Q: What does ML-r2SCAN+U give for monoclinic Ti4Mn7Pt8O24 (No. 12) (at 300 K)?
A: The isotopically pure lattice thermal conductivity is 8.5 W m⁻¹ K⁻¹.

Task: estimate the ML-DFT (r2SCAN) result for cubic CaLu3Bi3S10 (No. 225) (at 300 K).
Answer: isotopically pure lattice thermal conductivity 1.93 W m⁻¹ K⁻¹

Q: What does ML-DFT (r2SCAN) give for Mg2InO2(AsO3) (P1) (temperature: 300)?
A: The average LTC at 300 K excluding isotope scattering, from r2SCAN Boltzmann transport calculations is 5.9 W m⁻¹ K⁻¹.

Task: estimate the ML-DFT (r2SCAN) result for rhombohedral MnLu2ZrS6 (No. 146) (at 300 K).
Answer: isotopically pure lattice thermal conductivity 2.55 W m⁻¹ K⁻¹

Task: estimate the ML-DFT (r2SCAN) result for tetragonal BaTm2PdO5 (No. 127) (temperature: 300).
Answer: average LTC at 300 K excluding isotope scattering, from r2SCAN Boltzmann transport calculations 3.24 W m⁻¹ K⁻¹

Task: estimate the ML-DFT (r2SCAN) result for orthorhombic CuHgAlO3 (No. 17) (temperature: 300).
Answer: average LTC at 300 K excluding isotope scattering, from r2SCAN Boltzmann transport calculations 3.7 W m⁻¹ K⁻¹

Task: estimate the ML-DFT (r2SCAN) result for monoclinic yttrium borate (No. 15) (temperature: 300).
Answer: average LTC at 300 K excluding isotope scattering, from r2SCAN Boltzmann transport calculations 7.4 W m⁻¹ K⁻¹

Q: What does ML-DFT (r2SCAN) give for monoclinic Fr3K2H5 (No. 12) (at 300 K)?
A: The isotopically pure lattice thermal conductivity is 0.93 W m⁻¹ K⁻¹.

Q: What does ML-r2SCAN+rVV10 give for orthorhombic Mn3Se2S (No. 36) (temperature: 300)?
A: The average LTC at 300 K excluding isotope scattering, from r2SCAN Boltzmann transport calculations is 5.1 W m⁻¹ K⁻¹.

Q: What does ML-r2SCAN+rVV10 give for triclinic Cu4Ag4Bi4Te5S5 (No. 1) (at 300 K)?
A: The isotopically pure lattice thermal conductivity is 0.48 W m⁻¹ K⁻¹.

Q: What does ML-DFT (r2SCAN) give for trigonal BaPdTeO6 (No. 149)?
A: The average LTC at 300 K excluding isotope scattering, from r2SCAN Boltzmann transport calculations is 8.3 W m⁻¹ K⁻¹.

Task: estimate the ML-DFT (r2SCAN) result for triclinic CsLiIn8Te4S9 (No. 2).
Answer: average LTC at 300 K excluding isotope scattering, from r2SCAN Boltzmann transport calculations 0.55 W m⁻¹ K⁻¹

Task: estimate the ML-r2SCAN+rVV10 result for orthorhombic dysprosium bromide (No. 63).
Answer: average LTC at 300 K excluding isotope scattering, from r2SCAN Boltzmann transport calculations 2.07 W m⁻¹ K⁻¹

Q: What does ML-r2SCAN+rVV10 give for Pd2SnS6 (C2/m) (at 300 K)?
A: The isotopically pure lattice thermal conductivity is 25.2 W m⁻¹ K⁻¹.

Task: estimate the ML-DFT (r2SCAN) result for Mg2SnSiN4 (I-4) (temperature: 300).
Answer: average LTC at 300 K excluding isotope scattering, from r2SCAN Boltzmann transport calculations 49 W m⁻¹ K⁻¹

Task: estimate the ML-DFT (r2SCAN) result for triclinic Mg4GeN4 (No. 2) (temperature: 300).
Answer: average LTC at 300 K excluding isotope scattering, from r2SCAN Boltzmann transport calculations 12.1 W m⁻¹ K⁻¹

Q: What does ML-DFT (r2SCAN) give for rhombohedral YNaO2 (No. 166) (temperature: 300)?
A: The average LTC at 300 K excluding isotope scattering, from r2SCAN Boltzmann transport calculations is 8.8 W m⁻¹ K⁻¹.

Task: estimate the ML-DFT (r2SCAN) result for trigonal PbGeTeO6 (No. 149) (at 300 K).
Answer: isotopically pure lattice thermal conductivity 5.3 W m⁻¹ K⁻¹

Task: estimate the ML-r2SCAN+rVV10 result for tetragonal BaRaLi4In2Te8 (No. 121) (at 300 K).
Answer: isotopically pure lattice thermal conductivity 0.83 W m⁻¹ K⁻¹

Q: What does ML-r2SCAN+rVV10 give for tetragonal cadmium germanium phosphide (No. 122)?
A: The average LTC at 300 K excluding isotope scattering, from r2SCAN Boltzmann transport calculations is 14.7 W m⁻¹ K⁻¹.

Task: estimate the ML-r2SCAN+rVV10 result for monoclinic Sr2SnPAs (No. 11) (at 300 K).
Answer: isotopically pure lattice thermal conductivity 2.08 W m⁻¹ K⁻¹

Task: estimate the ML-r2SCAN+rVV10 result for tetragonal Ba4Al2Te2S5 (No. 127).
Answer: average LTC at 300 K excluding isotope scattering, from r2SCAN Boltzmann transport calculations 1.88 W m⁻¹ K⁻¹

Q: What does ML-r2SCAN+rVV10 give for BeTeO4 (I-4) (temperature: 300)?
A: The average LTC at 300 K excluding isotope scattering, from r2SCAN Boltzmann transport calculations is 14.0 W m⁻¹ K⁻¹.

Task: estimate the ML-DFT (r2SCAN) result for cubic GaIn3P4 (No. 215).
Answer: average LTC at 300 K excluding isotope scattering, from r2SCAN Boltzmann transport calculations 51 W m⁻¹ K⁻¹